Estimates for ideal, clean interfaces

Within estimated r2SCAN+rVV10, the interface between AgMg (110) and Al-ended γ-LiAlO2-type LiAlO₂ (101) (remark: this method failed a lab check: a work of adhesion's change between two substrates) is found to have an interfacial cleavage energy of 1.58 J m-2.
Within estimated r2SCAN+rVV10, Li (100) deposited on TiRu (100) is found to have a work of separation (WoS) of 2.6 J m-2.
Im-3m Na(100) on I4/mmm CaO2(001) was studied in estimated r2SCAN+rVV10 (remark: this method failed a lab check: work of separation), where its work of separation (WoS) equals 0.91 J m-2.
Within estimated r2SCAN+rVV10, hexagonal NbN (101̄1) deposited on SrSn₂As₂ (0001) is found to have a work of separation (WoS) of 1.64 J m-2.
Within estimated r2SCAN+rVV10, TiSi₂ (010) (Cmcm) deposited on Si₃Ge (112) [diamond structure (110)] (remark: this method failed a lab check: work of separation) is found to have a work of separation (WoS) of 2.6 J m-2.
Nb₂₁S₈ (100) deposited on VNi₃ (001) was studied in estimated r2SCAN+rVV10, where its work of separation (WoS) equals 4.03 J m-2.
TiAl₃ (001) deposited on tetragonal ZrO₂ (100) was studied in estimated r2SCAN+rVV10 (remark: this method failed a lab check: work of separation), where its work of separation (WoS) equals 1.67 J m-2.
Within estimated r2SCAN+rVV10, Pmmn Cu3Al(100) on P63/mmc Ru(10-11) is found to have a work of separation (WoS) of 4.22 J m-2.
Within estimated r2SCAN+rVV10, Ge (110) deposited on Cu₂CdGeSe₄ (103) is found to have a work of separation (WoS) of 1.2 J m-2.
MgF₂ (110) deposited on MnO (100) was studied in estimated r2SCAN+rVV10, where its work of separation (WoS) equals 0.87 J m-2.
P4/mmm CuAu(101) on F-43m BeTe(110) was studied in estimated r2SCAN+rVV10 (remark: this method failed a lab check: work of separation), where its work of separation (WoS) equals 0.87 J m-2.
Fm-3m Cu(111) on P-6m2 MoC(11-20) was studied in estimated r2SCAN+rVV10, where its work of separation (WoS) equals 3.37 J m-2.